| crystal | space group | case | theory | remark | (+1/0) charge transition level above the VBM [eV] |
|---|---|---|---|---|---|
| Cs2Si2Te2AsP | #65 | point defect v_Te | ML-DFT-HSE06 | further charges may be stable | 0.58 |
| Al2GeO5 | P-1 | interstitial O | ML-r2SCAN with HSE06 band edges | further charges may be stable | 1.29 |
| aluminum arsenide | #216 | point defect Zn_As | ML-r2SCAN with HSE06 band edges | further charges may be stable | 1.07 |
| BaMn2N2 | #15 | point defect N_i | ML-r2SCAN with HSE06 band edges | further charges may be stable | 0.50 |
| Cu2HgSiS4 | #121 | point defect La_Hg | ML-DFT-HSE06 | further charges may be stable | 1.55 |
| tin monosulfide | #62 | point defect Sb_Sn | ML-DFT-HSE06 | further charges may be stable | 1.17 |
| CsSm(CO3)2 | #15 | point defect Zr_Sm | ML-r2SCAN with HSE06 band edges | further charges may be stable; 4f levels left out | 4.34 |
| lithium ditungstate | #2 | point defect H_i | ML-DD-RSH-CAM | further charges may be stable | 4.67 |